Surrogate-model predictions

- AlAs (aluminium arsenide), complex formed by an interstitial Cl atom and Mo replacing Al (Cl_i–Mo_Al): surrogate DFT-HSE06 (remark: shallow levels aren't counted) double donor level (+/2+) below E_c 1.42 eV